Predictions of a model fitted to DFT (not first-principles results)

* Ge4O7 in P-1, No. 2: ML-r²SCAN+U Debye temperature 482 K
* TiTa2S9 in P-43m, No. 215: ML-r²SCAN+rVV10 states at the Fermi level 0.228 per eV per atom
* Ni2SrB6O12 in R-3: ML-HSE06 refractive index 1.71
* Y8PTe4S3 in R-3m, No. 166: ML-r²SCAN+rVV10 reflectance (633 nm) 44.3 %